Within ML-r2SCAN+rVV10 shifted to the HSE06 gap, P₁₅H₉BrClN₂O₃Re (P1̄, #2) is found to have a 589 nm refractive index of 2.31.
Within ML-r2SCAN shifted to the HSE06 gap+SOC, Ca₅PbTe₆ (C2/m, #12) is found to have a 589 nm refractive index of 3.02.
Within ML-r2SCAN+rVV10 shifted to the HSE06 gap, B₁₈H₁₈N₈CoO₂ (P1̄, #2) is found to have a 589 nm refractive index of 1.73.
Tb₂HfB₂O₈ (Pnn2, #34) was studied in ML-r2SCAN shifted to the HSE06 gap, where its 589 nm refractive index equals 1.89.
Within an ML model of an independent-particle absorption spectrum (r2SCAN+rVV10, shifted to HSE06's gap), K₂LiNbTe₄ (Fddd, #70) is found to have a 589 nm refractive index of 3.18.
Cs3PoF (Pm-3m) was studied in ML-r2SCAN+rVV10 shifted to the HSE06 gap, where its 589 nm refractive index equals 2.17.
Within ML-r2SCAN+rVV10 shifted to the HSE06 gap, SrClF (P4/nmm, #129) is found to have a 589 nm refractive index of 1.69.
InBF₄ (Pmn2₁, #31) was studied in ML-r2SCAN shifted to the HSE06 gap, where its 589 nm refractive index equals 1.61.
Within ML-r2SCAN+rVV10 shifted to the HSE06 gap, F₂₀H₁₆P₂ (P2₁, #4) is found to have a 589 nm refractive index of 1.329.
CuSbAt4 (I-4) was studied in ML-r2SCAN+rVV10 shifted to the HSE06 gap, where its 589 nm refractive index equals 3.61.
Ba₂BiTaO₆ (C2/m, #12) was studied in ML-r2SCAN shifted to the HSE06 gap+SOC, where its 589 nm refractive index equals 2.34.
Within ML-r2SCAN shifted to the HSE06 gap, Sr₂LaP₁₂ (Ima2, #46) is found to have a 589 nm refractive index of 3.53.
Gd₃ONSe₂ (Pnma, #62) was studied in ML-r2SCAN shifted to the HSE06 gap, where its 589 nm refractive index equals 2.65.
Within ML-r2SCAN+rVV10 shifted to the HSE06 gap, Ba₂Te₇As₆S₄ (R3̄m, #166) is found to have a 589 nm refractive index of 5.39.
Within ML-r2SCAN shifted to the HSE06 gap, ZnZrO₃ (Pc, #7) is found to have a 589 nm refractive index of 2.07.
Within ML-r2SCAN shifted to the HSE06 gap, PdFeO₄ (C2/c, #15) is found to have a 589 nm refractive index of 3.61.